Cu1 Mo1 O4 (No. 12), neutral O vacancy defect, O-rich limit
functional: ML-r2SCAN+U
formation energy E_f: 2.55 eV

amorphous Si25.6Y9.6La1.9O52.3N10.7
functional: ML-r2SCAN
remark: a learned potential made the glass
total dielectric constant (electronic + ionic): 9.4